Machine-learning estimates for known or invented materials (not first-principles results).

BaSrNI (space group R-3m, No. 166) was studied in ML-r2SCAN+rVV10, where its predicted lowest direct bandgap equals 1.81 eV.
Within ML-r²SCAN, K2LiAg3(CN)6 (space group Cm) is found to have a predicted lowest direct bandgap of 3.03 eV.
Within ML-r²SCAN, YO2 (space group Immm) is found to have a predicted lowest direct bandgap of 4.00 eV.
Ag2MgSnS4 (space group Pc, No. 7) was studied in ML-HSE, where its predicted lowest direct bandgap equals 2.11 eV.
Within ML-HSE, KYOsCl6 (space group P-31c, No. 163) is found to have a predicted lowest direct bandgap of 3.46 eV.
Be2SeS (space group R3m, No. 160) was studied in ML-HSE, where its predicted lowest direct bandgap equals 4.58 eV.
Within ML-GW (G0W0 from r2SCAN), In2TeSe4 (space group I4/m, No. 87) is found to have a predicted lowest direct bandgap of 2.41 eV.
AgCuFeSnS4 (space group Pc) was studied in ML-r²SCAN, where its predicted lowest direct bandgap equals 0.59 eV.
Within ML-HSE06+D3, Mn3Cu3HgGe6I21 (space group Pca21, No. 29) is found to have a predicted lowest direct bandgap of 2.09 eV.
perovskite YbGaO3 was studied in ML-HSE, where its predicted lowest direct bandgap equals 4.45 eV.
MgSrF4 (space group P4/mmm, No. 123) was studied in ML-HSE, where its predicted lowest direct bandgap equals 9.00 eV.
Within ML-r2SCAN+rVV10, C3H18ClLaBrO13P3 (space group Cc) is found to have a predicted lowest direct bandgap of 5.45 eV.
Within ML-HSE, Ba3Y2Ir2O12 (space group Pn-3m, No. 224) is found to have a predicted lowest direct bandgap of 1.50 eV.
PrSmS3 (space group R-3, No. 148) was studied in ML-r2SCAN+rVV10 (remark: 4f levels left out), where its predicted lowest direct bandgap equals 2.89 eV.
Within ML-r2SCAN+U+rVV10, Rb4Ti4OBr12 (space group C2/m, No. 12) is found to have a predicted lowest direct bandgap of 1.14 eV.
Within ML-HSE, EuBr2 (space group Fm-3m) is found to have a predicted lowest direct bandgap of 3.46 eV.
Within ML-r²SCAN, TlTi2SbO8 (space group Cmmm, No. 65) is found to have a predicted lowest direct bandgap of 1.98 eV.
BaY2Te4 (space group Pnma, No. 62) was studied in ML-r²SCAN, where its predicted lowest direct bandgap equals 1.09 eV.
Cu2CdSiTe4 (space group Pmn21) was studied in ML-r2SCAN+rVV10, where its predicted lowest direct bandgap equals 0.82 eV.
Within ML-r2SCAN+rVV10, Ca6Ta4SnSe2S15 (space group Pna21, No. 33) is found to have a predicted lowest direct bandgap of 1.08 eV.
Within ML-HSE, C10H8LiN2O6Ni2 (space group P-1, No. 2) is found to have a predicted lowest direct bandgap of 3.56 eV.
CdNb2O6 (space group R3m, No. 160) was studied in ML-r²SCAN, where its predicted lowest direct bandgap equals 3.35 eV.
YV5O14 (space group P21/c, No. 14) was studied in ML-HSE, where its predicted lowest direct bandgap equals 3.73 eV.
Sr2AcCoAg2F12 (space group Pmm2, No. 25) was studied in ML-r2SCAN+U, where its predicted lowest direct bandgap equals 0.51 eV.